SrZr3In4BPd4 [Cm] by ML-DFT (r2SCAN) => ħω_p (intraband, unscreened) 2.43 eV
GaAu6Sc5 [Immm] by ML-DFT (r2SCAN) => ħω_p (intraband, unscreened) 3.64 eV
MgIn3Ga [I4122] by ML-DFT (r2SCAN) => ħω_p (intraband, unscreened) 6.55 eV
SrAsNp [P4/nmm] by ML-r2SCAN+rVV10 => ħω_p (intraband, unscreened) 1.49 eV
ScGa4Mg [Amm2] by ML-DFT (r2SCAN) => ħω_p (intraband, unscreened) 5.87 eV
AuBiAgMg3 [P1] by ML-DFT (r2SCAN) => ħω_p (intraband, unscreened) 4.73 eV
ZrMnGe [P-62m] by ML-DFT (r2SCAN) => ħω_p (intraband, unscreened) 2.15 eV
Gd2NMg [P4/mmm] by ML-DFT (r2SCAN) => ħω_p (intraband, unscreened) 2.67 eV
Fe4AgSb2Pd2 [I4/mmm] by ML-DFT (r2SCAN) => ħω_p (intraband, unscreened) 4.63 eV
Co2FeGa2MnMg2 [I4/mmm] by ML-DFT (r2SCAN) => ħω_p (intraband, unscreened) 3.27 eV
Zn4Na3F12 [Im-3] by ML-DFT (r2SCAN) => ħω_p (intraband, unscreened) 1.82 eV
IrRuBaSi2 [I-4m2] by ML-DFT (r2SCAN) => ħω_p (intraband, unscreened) 3.64 eV